Properties predicted by machine learning for possibly hypothetical materials.

We ran ML-RPBE on the (10-1) surface of CuTaTe2 in P21/m and found that its adsorption energy of Cl by RPBE is -0.56 eV.
We ran ML-DFT-r2SCAN on tetragonal GeN5Sc4 in No. 87 and found that its bulk modulus is 207 GPa.
When monoclinic C6H10S2 in No. 14 is calculated with ML-r2SCAN+rVV10, the mean electron effective mass is 2.36 electron masses.
When the 1T-TaSe2/antimony telluride monolayer junction is calculated with ML-r2SCAN+rVV10, the unrelaxed work of separation is 0.29 J/m².
When tetragonal pentamolybdenum trisilicide (101) on an orthorhombic aluminum titanate (011) substrate is calculated with ML-r2SCAN+rVV10 with HSE06 band edges (remark: this method failed a lab check), the electron barrier is 0.73 eV.
We ran ML-DFT-r2SCAN on the (10-11) surface of Ac3ScPaAlO10 in P3m1 and found that its ionization potential is 5.16 eV.
We ran ML-DFT-r2SCAN on tetragonal Ag2AlTi2(001) in No. 139 and found that its work function is 3.82 eV.
We ran ML-r2SCAN+rVV10 on melt-quenched amorphous AsTeSe (atomic ratio As:Te:Se = 21:16:63) (remark: a learned potential made the glass) and found that its Young's modulus is 14.8 GPa.